Surrogate-model predictions (not simulated directly).

formula & symmetry & case & method & remark & defect formation energy E^f for a mid-gap Fermi level [eV] \\
\hline
Mn2VO6 & P21/c & interstitial O, in the growth that favours it most & ML-r2SCAN with HSE06 band edges & further charges may be stable & 2.80 \\
Rb$_4$HfMo$_4$O$_{16}$ & C2/c, No. 15 & scandium-for-hafnium substitution, in the growth that favours it most & ML-r2SCAN with HSE06 band edges & further charges may be stable & 0.70 \\